These calculated values have been blurred a little, so none is exact

{"formula": "alpha-Al2O3", "sg": "R-3c", "case": "C on Al's site next to Zn on Al's site", "xc": "approximate hybrid DFT (HSE06)", "remark": "C_Al–Zn_Al(-6) has rearranged away from the named sites; the host may rearrange around C_Al–Zn_Al(-6); C_Al–Zn_Al(-6) may not be converged; the host may rearrange around C_Al(-3)", "E_bind (energy cost of separating the pair) for Fermi energy at the conduction band edge [eV]": 2.39}
{"formula": "indium(III) phosphide (InP)", "case": "Ti diffusing interstitially, 2+ charge state, unpaired electrons: 2", "xc": "approximate DFT (r2SCAN)", "migration barrier for 3D percolation [eV]": 0.64}
{"formula": "aluminum nitride (AlN)", "case": "vacancy-Ge pair (V(N)–Ge(Al))", "xc": "approximate hybrid DFT (HSE06)", "remark": "Ge_Al–v_N(-4) may not be converged", "E_bind (energy cost of separating the pair) for Ge(Al)′ + V(N)′′ + e⁻ → (Ge(Al)-V(N))′′′′ [eV]": 3.48}
{"formula": "baddeleyite (zirconium dioxide)", "case": "Sr-N pair (Sr(Zr)–N(O))", "xc": "approximate hybrid DFT (HSE06)", "remark": "N_O–Sr_Zr(0) has rearranged away from the named sites; the host may rearrange around N_O–Sr_Zr(0)", "ε(0/2+) − E_v [eV]": 2.08}
{"formula": "beta-silicon nitride", "sg": "P6₃/m", "case": "H-Ti pair (Hᵢ–Ti(Si))", "xc": "approximate hybrid DFT (HSE06)", "remark": "some electrons of Ti_Si–H_i(-3) may be the host's own", "ε(3-/2-) − E_v [eV]": 6.01}
{"formula": "alpha-quartz germania", "case": "N-F pair (N(O)–F(O))", "xc": "approximate hybrid DFT (HSE06)", "remark": "F_O–N_O(0) has rearranged away from the named sites; at or just beyond a band edge in HSE06", "ε(2-/0) − E_v [eV]": 6.17}
{"formula": "germanium (Ge)", "case": "Li-vacancy pair (Liᵢ–V(Ge))", "xc": "approximate hybrid DFT (HSE06)", "remark": "the atom fills the vacancy", "ε(-/0) − E_v [eV]": -0.19}
{"formula": "calcium fluoride (CaF₂)", "sg": "Fm3̄m", "case": "Pt diffusing interstitially, fluorite-type, neutral charge state", "xc": "approximate DFT (r2SCAN)", "migration barrier for 3D percolation [eV]": 0.58}
{"formula": "A-type lanthana", "case": "vacancy-N pair (V(O)–N(O))", "xc": "approximate hybrid DFT (HSE06)", "remark": "a level of v_O(-1) may be missing; a level of N_O–v_O may be missing", "E_bind (energy cost of separating the pair) for N(O)′ + V(O)′ → (N(O)-V(O))′′ [eV]": -0.67}
{"formula": "beta-gallium(III) oxide", "case": "Sn-Mg pair (Sn(Ga)–Mg(Ga))", "xc": "approximate hybrid DFT (HSE06)", "E_bind (energy cost of separating the pair) for Mg(Ga)′ + Sn(Ga)• → (Mg(Ga)-Sn(Ga))× [eV]": 0.91}
{"formula": "rutile titania", "case": "O vacancy (V(O))", "xc": "approximate hybrid DFT (HSE06)", "remark": "sensitive to the host's soft mode", "ε(0/+) − E_v [eV]": 3.1}
{"formula": "gallium(III) arsenide (GaAs)", "case": "S-As pair (S(As)–As(Ga))", "xc": "approximate hybrid DFT (HSE06)", "E_bind (energy cost of separating the pair) for As(Ga)× + S(As)• → (As(Ga)-S(As))• [eV]": 1.49}
{"formula": "zinc-blende Si₀.₅Ge₀.₅", "case": "vacancy-P pair (V(Ge)–P(Si)), an ordered alloy", "xc": "approximate hybrid DFT (HSE06)", "remark": "P_Si–v_Ge(0) can rearrange into a lower defect; P_Si–v_Ge(-1) can rearrange into a lower defect", "ε(-/0) − E_v [eV]": 0.11}
{"formula": "monoclinic hafnia", "case": "Ti-Sn pair (Ti(Hf)–Sn(Hf))", "xc": "approximate hybrid DFT (HSE06)", "E_bind (energy cost of separating the pair) for Sn(Hf)× + Ti(Hf)• → (Sn(Hf)-Ti(Hf))• [eV]": 0.06}
{"formula": "silicon carbide (SiC)", "sg": "P6₃mc", "case": "Zn diffusing interstitially, 4H, neutral charge state", "xc": "approximate hybrid DFT (HSE06)", "E_mig within the (0 0 1) plane [eV]": 0.86}
{"formula": "InGaZnO4", "sg": "P2/m", "case": "Sn on In's site next to a vacancy of Ga, an ordered alloy", "xc": "approximate hybrid DFT (HSE06)", "remark": "the host may rearrange around Sn_In–v_Ga(+1); the host may rearrange around v_Ga(0); v_Ga can rearrange into a lower defect", "E_bind (energy cost of separating the pair) for Sn(In)• + V(Ga)× → (Sn(In)-V(Ga))• [eV]": 0.16}
{"formula": "cubic Y2O3", "sg": "Ia-3", "case": "Hf on Y's site next to Si on Y's site", "xc": "approximate hybrid DFT (HSE06)", "E_bind (energy cost of separating the pair) for neutral defects [eV]": 1.54}
{"formula": "indium(III) oxide (In₂O₃)", "sg": "Ia3̄", "case": "He diffusing interstitially, bixbyite, neutral charge state", "xc": "approximate hybrid DFT (HSE06)", "migration barrier for 3D percolation [eV]": 1.08}
{"formula": "rutile stannic oxide", "case": "vacancy-F pair (V(Sn)–F(O))", "xc": "approximate hybrid DFT (HSE06)", "remark": "the host may rearrange around F_O–v_Sn(0); F_O–v_Sn can rearrange into a lower defect; v_Sn(0) can rearrange into a lower defect; the host may rearrange around v_Sn(0); v_Sn can rearrange into a lower defect", "E_bind (energy cost of separating the pair) for neutral defects [eV]": 2.76}
{"formula": "silicon (Si)", "case": "S-B pair (S(Si)–B(Si))", "xc": "approximate hybrid DFT (HSE06)", "E_bind (energy cost of separating the pair) for Fermi energy at the valence band edge [eV]": 0.78}
{"formula": "hafnon (hafnium orthosilicate)", "case": "H-F pair (Hᵢ–F(O))", "xc": "approximate hybrid DFT (HSE06)", "remark": "the host may rearrange around F_O–H_i(-2); some electrons of F_O–H_i(-4) may be the host's own", "E_c − ε(4-/2-) [eV]": 0.49}
{"formula": "h-BN", "sg": "P63/mmc", "case": "O on N's site next to a vacancy of B", "xc": "approximate hybrid DFT (HSE06)", "ε(2-/-) − E_v [eV]": 4.12}
{"formula": "Si2N2O", "sg": "Cmc21", "case": "Mn migration by the interstitial mechanism, orthorhombic, charge +2, unpaired electrons: 5", "xc": "approximate DFT (r2SCAN)", "migration energy along [0 0 1] [eV]": 0.26}
{"formula": "2H-tungsten disulphide", "sg": "P6₃/mmc", "case": "Re-C pair (Re(W)–C(S))", "xc": "approximate hybrid DFT (HSE06)", "remark": "the donor level of Re_W is probably too deep", "E_bind (energy cost of separating the pair) for Fermi energy at the valence band edge [eV]": 0.24}